| crystal | space group | method | total infrared absorption intensity [km/mol] |
|---|---|---|---|
| KNaTiF6 | P63/mmc | ML-r2SCAN | 2606 |